Estimates for ideal, clean interfaces

hexagonal Hf (0001)/cubic CdTe (100) junction
functional: estimated r²SCAN+rVV10
remark: this method failed a lab check: work of separation
work of separation: 2 J/m²

orthorhombic Ir3Si4 (100)/cubic SrTiO3 (100) junction
functional: estimated r²SCAN+rVV10
remark: this method failed a lab check: work of separation
work of separation: 1.9 J/m²

hexagonal Pm (0001)/cubic Laves phase PrMg2 (111) junction
functional: estimated r²SCAN+rVV10
work of separation: 2 J/m²

P63/mmc Tc(10-10) on F-43m TaRuSb(110)
functional: estimated r²SCAN+rVV10
remark: this method failed a lab check: work of separation
work of separation: 3.7 J/m²

face-centered cubic Pd (110)/orthorhombic InS (100) junction
functional: estimated r²SCAN+rVV10
remark: this method failed a lab check: work of separation
work of separation: 1.9 J/m²

Ca (001)/rock salt-type CaO (110)
functional: estimated r²SCAN+rVV10
remark: this method failed a lab check: a work of adhesion's change between two substrates
work of separation: 1.4 J/m²

L12 VRh3 (100)/cubic TaIr3 (100) junction
functional: estimated r²SCAN+rVV10
work of separation: 7.1 J/m²

Au (111)/rock salt-type NbC (001)
functional: estimated r²SCAN+rVV10
remark: this method has passed no lab check, and failed one on pairs that react
work of separation: 1.7 J/m²

trigonal Ta2C (01-11)/tetragonal WSi2 (101) junction
functional: estimated r²SCAN+rVV10
work of separation: 3.7 J/m²

Pnma IrGe(011) on P-421c Pd4S(110)
functional: estimated r²SCAN+rVV10
work of separation: 3.1 J/m²

Ru (0001)/rhenium trioxide-type ReO3 (110)
functional: estimated r²SCAN+rVV10
remark: this method has passed no lab check, and failed one on pairs that react
work of separation: 1.3 J/m²

α-Al (100)/hexagonal MnAs (10-11) junction
functional: estimated r²SCAN+rVV10
work of separation: 1.9 J/m²

W (110)/γ-LiAlO2-type LiAlO2 (100)
functional: estimated r²SCAN+rVV10
remark: this method failed a lab check: a work of adhesion's change between two substrates
work of separation: 1.2 J/m²

hexagonal MgB2 (10-10)/hexagonal Be (10-11) junction
functional: estimated r²SCAN+rVV10
work of separation: 3.6 J/m²

P63/mmc Mo2GaC(10-12) on R-3m NiCl2(0001)
functional: estimated r²SCAN+rVV10
remark: this method failed a lab check: work of separation
work of separation: 0.6 J/m²

tetragonal Sr2Nb5O9 (001)/tetragonal Ca4As2O (001) junction
functional: estimated r²SCAN+rVV10
remark: this method failed a lab check: work of separation
work of separation: 0.9 J/m²

cubic Ca (110)/face-centered cubic Ag (110) junction
functional: estimated r²SCAN+rVV10
work of separation: 1.9 J/m²

cubic PdCu3 (110)/TiO2 (101) [I41/amd] junction
functional: estimated r²SCAN+rVV10
remark: this method failed a lab check: work of separation
work of separation: 1.2 J/m²

Y (0001)/α-MoB-type MoB (110)
functional: estimated r²SCAN+rVV10
remark: this method has passed no lab check, and failed one on pairs that react
work of separation: 3.5 J/m²

P4/mmm MnPt(110) on Pm-3m ScRh3(110)
functional: estimated r²SCAN+rVV10
work of separation: 4.2 J/m²

tetragonal Nb5Si3 (100)/rhombohedral NaInS2 (10-11) junction
functional: estimated r²SCAN+rVV10
remark: this method failed a lab check: work of separation
work of separation: 2 J/m²

tetragonal AgGaSe2 (101)/cubic BP (110) junction
functional: estimated r²SCAN+rVV10
work of separation: 0.8 J/m²

rhombohedral RbTmS2 (10-14)/orthorhombic LaYO3 (100) junction
functional: estimated r²SCAN+rVV10
work of separation: 1 J/m²

fcc Cu (100)/trigonal SrMg2As2 (0001) junction
functional: estimated r²SCAN+rVV10
remark: this method failed a lab check: work of separation
work of separation: 1.5 J/m²

α-W (110)/orthorhombic Ni2Si (101) junction
functional: estimated r²SCAN+rVV10
work of separation: 4.9 J/m²

hexagonal Nb2GaC (0001)/tetragonal Zr3Te (101) junction
functional: estimated r²SCAN+rVV10
work of separation: 3.2 J/m²

rhombohedral Cs2O (0001)/tetragonal KN3 (100) junction
functional: estimated r²SCAN+rVV10
work of separation: 0.2 J/m²

Pa-3 PdAs2(111) on Pm-3m NiAl(110)
functional: estimated r²SCAN+rVV10
work of separation: 2.2 J/m²

Co(0001) on LaInO3(010) (orthorhombic perovskite structure)
functional: estimated r²SCAN+rVV10
remark: this method failed a lab check: a work of adhesion's change between two substrates
work of separation: 2.1 J/m²

anosovite-type Ta3N5 (001)/pyroxene-type BiGaO3 (100) junction
functional: estimated r²SCAN+rVV10
work of separation: 2 J/m²

orthorhombic PtSi (100)/hexagonal PtSn (10-11) junction
functional: estimated r²SCAN+rVV10
work of separation: 2.6 J/m²

cubic Ni3Ge (100)/cubic BaSnO3 (100) junction
functional: estimated r²SCAN+rVV10
remark: this method failed a lab check: work of separation
work of separation: 2.7 J/m²